Output of a DFT surrogate for possibly hypothetical materials (not calculations).

Formula & Space group & System & Functional & Remark & Result \\
\hline
PtPd$_5$As & P4/mmm & - & ML-r2SCAN meta-GGA & - & resistivity at 300 K 12.5 μΩ cm \\
K$_2$TiAgH$_7$Rh & P4mm & - & ML-r2SCAN meta-GGA & - & formation energy -0.29 eV per atom \\
crystalline Ti3Pt on amorphous HfO2 & - & - & ML-r2SCAN meta-GGA & a learned potential made the glass; this method failed a lab check & effective work function 3.71 eV \\
GaP(111)B [F$\bar{4}$3m] on NbGa$_3$(001) [I4/mmm] & - & - & ML-r²SCAN+rVV10 & this method failed a lab check & work of separation 2.34 J/m² \\
BaSi$_6$/Si(001) stack & - & - & ML-r²SCAN with HSE06 band edges & this method failed a lab check & electron barrier 0.59 eV \\
AgBrF$_2$ & R$\bar{3}$m & - & ML-r²SCAN+rVV10 & - & formation energy -0.93 eV per atom \\
amorphous Ge$_{0.09}$Sb$_{0.54}$Se$_{0.37}$ & - & - & ML-r2SCAN meta-GGA & a learned potential made the glass & static dielectric constant 33.6 \\
Eu$_3$SbO$_7$ & Cmcm & - & ML-r2SCAN meta-GGA & - & mean electron effective mass 13.6 electron masses \\
Al$_2$O$_3$ with a Ti$_3$Ni metal gate & - & - & ML-r2SCAN meta-GGA & a learned potential made the glass; this method failed a lab check & effective work function 3.73 eV \\
BaPu3O6 & P6322 & - & ML-r2SCAN meta-GGA & - & bulk modulus 108 GPa \\
antimony thiophosphate & P$\bar{1}$ & Co incorporated on the Sb sublattice (CoSb), at the allowed chemical potentials that minimize its formation energy & ML-r²SCAN+rVV10 with HSE06 band edges & further charges may be stable & formation energy with Fermi level in mid gap 0.74 eV \\
MnB$_5$Pd$_2$ & I4/mmm & - & ML-r2SCAN meta-GGA & - & formation energy -0.04 eV per atom \\